The following values are all machine-learning estimates of the named functional's results, rather than calculations or measurements. Some random noise has been added.

The ML-estimated HSE06 interstitial trapping energy (energy before capture minus energy after, neutral charge states throughout) for Ni at an interstitial site bound to the dopant-decorated vacancy As4V in silicon is 2.0 eV.
Using ML-estimated HSE06, we find that the defect-defect binding energy for the first-neighbour pair formed by one vanadium atom in an interstitial position and W at an interstitial site in Ge (remark: all defects neutral) is about 1.33 eV.
For an interstitial Nb atom attached to the N3V complex in germanium, the ML-estimated HSE06 interstitial trapping energy (energy before capture minus energy after, neutral charge states throughout) is 4.2 eV.
Entry for a complex of one vacancy and two Sn and two Te on adjoining lattice sites in germanium: ML-estimated HSE06 full dissociation energy (cost of separating the cluster into a vacancy and individual dopants, all neutral) = 5.74 eV.
